Estimates for ideal, clean interfaces

Task: estimate the estimated r²SCAN+rVV10 result for the YAlO3(010) (orthorhombic perovskite structure)–Mo(110) interface (remark: this method failed a lab check: a work of adhesion's change between two substrates).
Answer: work of separation 2.77 J/m²

Q: What does estimated r²SCAN+rVV10 give for Fm-3m TiC(100) with an I4/mcm V5Si3(110) overlayer?
A: The work of separation is 3.44 J/m².

Task: estimate the estimated r²SCAN+rVV10 result for I-42d CuGaS2(101) on Fm-3m CdF2(110).
Answer: work of separation 1.05 J/m²

Q: What does estimated r²SCAN+rVV10 give for P-3m1 Nd2O2S(0001) with a Fm-3m Ag(111) overlayer (remark: this method failed a lab check: work of separation)?
A: The work of separation is 0.8 J/m².

Q: What does estimated r²SCAN+rVV10 give for Fd-3m MgAl2O4(100) with a Cmcm Sr3Sn2O7(100) overlayer?
A: The work of separation is 1.8 J/m².

Task: estimate the estimated r²SCAN+rVV10 result for Fm-3m NbN(100) on Pnnm RuSb2(010) (remark: this method failed a lab check: work of separation).
Answer: work of separation 1.5 J/m²

Task: estimate the estimated r²SCAN+rVV10 result for Cmcm InPO4(001) with a Pnma HfSi(110) overlayer (remark: this method failed a lab check: work of separation).
Answer: work of separation 2.16 J/m²

Task: estimate the estimated r²SCAN+rVV10 result for the Ga2O3(0001) (corundum structure)–Ce(111) interface (remark: this method failed a lab check: a work of adhesion's change between two substrates).
Answer: work of separation 2.48 J/m²

Task: estimate the estimated r²SCAN+rVV10 result for Fm-3m CaF2(111) with a R-3m MgAl2Se4(0001) overlayer.
Answer: work of separation 0.32 J/m²

Q: What does estimated r²SCAN+rVV10 give for R-3m Ba3V2O8(0001) with a R-3c Ga2O3(0001) overlayer?
A: The work of separation is 1.37 J/m².

Task: estimate the estimated r²SCAN+rVV10 result for Pm-3m ZrRu(110) with a P4_2/mnm Ti2N(210) overlayer.
Answer: work of separation 3.71 J/m²

Q: What does estimated r²SCAN+rVV10 give for P6_3/mmc Dy(10-11) with a Pnma Ni2Ge(001) overlayer?
A: The work of separation is 3.67 J/m².

Q: What does estimated r²SCAN+rVV10 give for the Mo2C(101) (ζ-Fe2N structure)–Re(0001) interface (remark: this method has passed no lab check, and failed one on pairs that react)?
A: The work of separation is 4.54 J/m².

Task: estimate the estimated r²SCAN+rVV10 result for the NiGe(011) (MnP structure)–Co(0001) interface (remark: this method has passed no lab check, and failed one on pairs that react).
Answer: work of separation 2.96 J/m²

Task: estimate the estimated r²SCAN+rVV10 result for P-6m2 GaSe(0001) with a R-3m HgIn(01-12) overlayer (remark: this method failed a lab check: work of separation).
Answer: work of separation 0.36 J/m²

Q: What does estimated r²SCAN+rVV10 give for Pm-3m BaZrO3(110) on Pm-3m Ca3SnO(110)?
A: The work of separation is 0.84 J/m².

Task: estimate the estimated r²SCAN+rVV10 result for P-31m Ta2N(10-10) with an I4/mcm Pt3Ge(101) overlayer.
Answer: work of separation 4.03 J/m²

Q: What does estimated r²SCAN+rVV10 give for Fm-3m ThSe(100) with a P-6m2 TaN(10-11) overlayer?
A: The work of separation is 2.16 J/m².

Q: What does estimated r²SCAN+rVV10 give for Ti(0001) on Y2Si2O7(111) (thortveitite structure) (remark: this method failed a lab check: a work of adhesion's change between two substrates)?
A: The work of separation is 2.25 J/m².

Task: estimate the estimated r²SCAN+rVV10 result for P-62m CaAgAs(0001) with a Fd-3m C(110) overlayer.
Answer: work of separation 1.56 J/m²

Q: What does estimated r²SCAN+rVV10 give for I4/mmm Ba2HfS4(001) with a Fm-3m Tl2PtCl6(111) overlayer?
A: The work of separation is 0.42 J/m².

Task: estimate the estimated r²SCAN+rVV10 result for Fd-3m NdPt2(100) with a Pmmn RuB2(110) overlayer.
Answer: work of separation 3.25 J/m²

Q: What does estimated r²SCAN+rVV10 give for R-3m CuRhO2(10-14) with a P6_3/mmc Ti2GaC(10-10) overlayer (remark: this method failed a lab check: work of separation)?
A: The work of separation is 3.35 J/m².

Task: estimate the estimated r²SCAN+rVV10 result for Pm-3m NdCd(100) with a Fm-3m Al(110) overlayer.
Answer: work of separation 2.29 J/m²